Estimated by a model fitted to DFT

compound, space group, case, theory, remark, result
3C-SiC, F-43m, Sb on C's site next to a vacancy of Si, ML-HSE06, shallow levels aren't counted, transition level below conduction band (+1/0) 1.69 eV
diamond-cubic Ge, Fd-3m, Si on Ge's site next to interstitial Cl, surrogate HSE06, -, binding energy (positive if they attract) (between neutral defects) 0.22 eV
cubic BAs, F-43m, Na on B's site next to interstitial Li, surrogate HSE06, -, binding energy (positive if they attract) (Na_B(-1) + Li_i(+1) → Na_B–Li_i(0)) 1.22 eV
diamond cubic Si, Fd-3m, Co_{i}–Cr_{i}, ML-HSE06, shallow levels aren't counted, transition level above valence band (+2/+1) 0.43 eV
monoclinic ZrO2, P21/c, N_{O}–K_{i}, surrogate HSE06, shallow levels aren't counted, transition level above valence band (+3/0) 1.62 eV
cubic diamond (C), -, pair made of Sb at a substitutional site and the vanadium interstitial, ML-estimated HSE06, -, binding energy (positive if they attract) (between neutral defects) 3.3 eV
WSe2, P63/mmc, "migration of the Nb interstitial, bulk 2H, +2 charge state", surrogate r2SCAN, -, migration barrier 1.57 eV
wurtzite AlN, -, Ga_{Al}–O_{i}, ML-HSE06, shallow levels aren't counted, transition level above valence band (0/-2) 3.08 eV
anatase TiO2, I41/amd, Ag on Ti's site next to Ga on Ti's site, ML-HSE06, -, binding energy (positive if they attract) (Ag_Ti(+1) + Ga_Ti(-1) → Ag_Ti–Ga_Ti(0)) 0.59 eV
monoclinic HfO2, -, Li_{Hf}–F_{i}, ML-predicted HSE06, -, binding energy (positive if they attract) (Li_Hf(-1) + F_i(-1) → Li_Hf–F_i(-2)) 1.5 eV
Si3N4, P63/m, "migration of the Ge interstitial, β-phase, -2 charge state", surrogate r2SCAN, -, migration barrier 0.38 eV
alpha-GaN, -, Zn_{Ga}–Zr_{Ga}, estimated HSE06, -, binding energy (positive if they attract) (between neutral defects) 3.43 eV
Si2N2O, Cmc21, pair made of a P atom occupying a Si lattice site and the vanadium interstitial, ML-HSE06, -, binding energy (positive if they attract) (P_Si(+1) + vanadium_i(0) → P_Si–vanadium_i(+1)) 1.11 eV
zinc-blende SiGe, F-43m, "As_{Ge}–V_{Si}, atomically ordered alloy", ML-predicted HSE06, -, binding energy (positive if they attract) (Fermi level at the valence band's top) 0.58 eV
Al2O3, R-3c, "migration of the As interstitial, corundum, neutral", ML-r2SCAN, -, migration barrier 1.6 eV
ZnO, P63mc, "Zn-vacancy-assisted migration of Zn-site Zr, wurtzite, -2 charge state", estimated r2SCAN, -, migration barrier 1.53 eV
zinc-blende InP, F-43m, Ga_{P}–H_{i}, estimated HSE06, -, binding energy (positive if they attract) (Fermi level at the conduction band's bottom) 1.32 eV
BeO, P63mc, "Sb migration by the vacancy mechanism, wurtzite, on Be's site, paired with a vacancy of Be, charge -1", ML-predicted r2SCAN, -, migration barrier 2.58 eV
2H-MoS2, P63/mmc, Mg_{Mo}–Ti_{Mo}, estimated HSE06, shallow levels aren't counted, transition level above valence band (0/-1) 0.03 eV
ZrHfO4, Pc, "Cu_{Zr}–P_{O}, atomically ordered alloy", ML-estimated HSE06, shallow levels aren't counted, transition level above valence band (+4/+2) 1.98 eV
tungstenite (WS2), P63/mmc, Zn_{W}–V_{W}, estimated HSE06, -, binding energy (positive if they attract) (Zn_W(-1) + v_W(-1) → Zn_W–v_W(-2)) 0.99 eV
hexagonal La2O3, P-3m1, B on La's site next to a vacancy of La, estimated HSE06, -, binding energy (positive if they attract) (B_La(0) + v_La(0) → B_La–v_La(0)) 0.68 eV
zinc-blende ZnS, F-43m, Cl on S's site next to interstitial Mn, surrogate HSE06, shallow levels aren't counted, transition level above valence band (+2/+1) 2.06 eV
InGaZnO4, P2/m, "Ca migration by the interstitial mechanism, ordered crystalline, charge +2", estimated r2SCAN, -, migration barrier 1.16 eV